Learned estimates of DFT results for real and hypothetical materials.

At the ML-r2SCAN meta-GGA level, Rh₃KCs₂Cl₆F₆ (space group No. 166) shows a hole DOS effective mass of 8.8 m_0. According to ML-r2SCAN+rVV10, LiRe₂Rb₃As₁₀ (space group No. 123) has a hole DOS effective mass of 3.33 m_0. According to ML-r2SCAN+rVV10, Co(SWN)2 (space group C2/m) has a hole DOS effective mass of 2.03 m_0. At the ML-r2SCAN meta-GGA level, BaReH9 (space group P63/mmc) shows a hole DOS effective mass of 2.10 m_0. According to ML-r2SCAN meta-GGA, BeSm₂O₄ (space group No. 62) has a hole DOS effective mass of 3.12 m_0. At the ML-r2SCAN+rVV10 level, C₂₂H₁₀Cl₄B₂ (space group No. 2) shows a hole DOS effective mass of 4.4 m_0. At the ML-r2SCAN+rVV10 level, SnHgLi₂Se₄ (space group No. 121) shows a hole DOS effective mass of 1.81 m_0. According to ML-r2SCAN meta-GGA, MgNa₂F₄ (space group No. 14) has a hole DOS effective mass of 18.2 m_0. According to ML-r2SCAN meta-GGA, Zn₂Li₈K₂Ge₅O₁₇ (space group No. 19) has a hole DOS effective mass of 9.5 m_0. According to ML-r2SCAN+rVV10, Cs2TeBr4Cl2 (space group I4/mmm) has a hole DOS effective mass of 2.85 m_0. At the ML-r2SCAN+U level, MgAl₂P₂O₈F₂ (space group No. 2) shows a hole DOS effective mass of 6.9 m_0. According to ML-r2SCAN+rVV10, KNaPH (space group P3m1) has a hole DOS effective mass of 3.82 m_0. According to ML-r2SCAN+rVV10, Rb2NaNpCl6 (space group P21/c) has a hole DOS effective mass of 20.8 m_0. At the ML-r2SCAN+rVV10 level, GaRbICl (space group No. 160) shows a hole DOS effective mass of 2.75 m_0. According to ML-r2SCAN+rVV10, Zr₇Cs₆BI₁₂Cl₂₀ (space group No. 167) has a hole DOS effective mass of 6.8 m_0. According to ML-r2SCAN+U, Nb₅O₁₀B₂ (space group No. 18) has a hole DOS effective mass of 8.1 m_0. At the ML-r2SCAN+rVV10 level, Rb₄Li₄Ge₃PbCl₂₄ (space group No. 163) shows a hole DOS effective mass of 12.2 m_0. According to ML-r2SCAN+U, Al₂MnCaO₆ (space group No. 63) has a hole DOS effective mass of 5.6 m_0. According to ML-r2SCAN+rVV10, Zn₂NaH₅S₇N₂O₇ (space group No. 14) has a hole DOS effective mass of 8.6 m_0. At the ML-r2SCAN meta-GGA level, MoZnO₄ (space group No. 141) shows a hole DOS effective mass of 5.8 m_0. According to ML-r2SCAN meta-GGA, AgScSnS3 (space group Cmcm) has a hole DOS effective mass of 1.03 m_0. According to ML-r2SCAN+rVV10, C₁₁H₁₄AgI₄AsOS (space group No. 2) has a hole DOS effective mass of 5.2 m_0. According to ML-r2SCAN meta-GGA, CsBr₃ (space group No. 140) has a hole DOS effective mass of 8.2 m_0. At the ML-r2SCAN+U level, V₂UO₆ (space group No. 12) shows a hole DOS effective mass of 3.77 m_0. At the ML-r2SCAN+rVV10 level, Lu2CAt2 (space group P-3m1) shows a hole DOS effective mass of 1.33 m_0. According to ML-r2SCAN+rVV10, C₄H₈Cl₂GeO₂ (space group No. 15) has a hole DOS effective mass of 6.7 m_0. At the ML-r2SCAN+U level, TcCuO₄ (space group No. 88) shows a hole DOS effective mass of 9.0 m_0. At the ML-r2SCAN meta-GGA level, FrBrF₄ (space group No. 71) shows a hole DOS effective mass of 9.4 m_0. At the ML-r2SCAN meta-GGA level, SnOS (space group P2/m) shows a hole DOS effective mass of 2.94 m_0. At the ML-r2SCAN+rVV10 level, Tl₄GeS₄ (space group No. 111) shows a hole DOS effective mass of 1.98 m_0. According to ML-r2SCAN meta-GGA, Mg4Ag2SO2F10 (space group P63/m) has a hole DOS effective mass of 16.0 m_0. According to ML-r2SCAN meta-GGA, GaZrBaI₃O₁₂ (space group No. 63) has a hole DOS effective mass of 5.1 m_0.